Surrogate-model predictions (not simulated directly)

an ML model of a dielectric-dependent hybrid + SOC predicts that the junction between PbTi0.75Zr0.25O3 and Ba0.5Sr0.5Sn0.75Ge0.25O3, strained to SrZrO3 (001) (remark: this method failed a lab check) has a conduction band step from PbZr0.25Ti0.75O3 to Ba0.5Sr0.5Sn0.75Ge0.25O3 of -0.81 eV.
an ML model of a learned potential gives amorphous La62Si20Ta18 oxide a density ρ of 5.94 g/cm^3.
ML-r2SCAN+rVV10 predicts that a dilute solid solution of manganese in rhombohedral Bi (elemental bismuth) in R-3m has a ΔH_sol (elemental solute reference) of 1.04 eV.
ML-r2SCAN+rVV10 predicts that Cs2NaAsBr6 in Fm-3m has a predicted energy gap of 2.81 eV.
ML-r2SCAN predicts that the neutral point defect v_Te in monoclinic Zr8TeC2 in C2/m (in the tellurium-rich limit) has a formation enthalpy of 3.92 eV.
ML-r2SCAN gives the (100) facet of cubic ErIr4Au in F-43m a surface formation energy of 2.13 J/m2.
ML-HSE06 gives tetragonal Np2O2Te in I4/mmm a predicted energy gap of 1.57 eV.
ML-r2SCAN+rVV10 predicts that monoclinic Zn3CdH9C14NO8 in P21 has a predicted energy gap of 3.87 eV.
ML-r2SCAN with HSE06 band edges gives YCu5 on 6H-SiC(000-1) (remark: this method failed a lab check) an n-SBH of 1.73 eV.
ML-r2SCAN with HSE06 band edges gives ZrNi2Si2 on InGaP2(001) (remark: this method failed a lab check) an n-SBH of 0.85 eV.
ML-r2SCAN with HSE06 band edges gives ZrNi2Si2 on AlGaAs2(110) (remark: this method failed a lab check) an n-SBH of 0.86 eV.
ML-r2SCAN predicts that the (100) facet of cubic Ba4Cd2N in Fd-3m has a surface formation energy of 0.38 J/m2.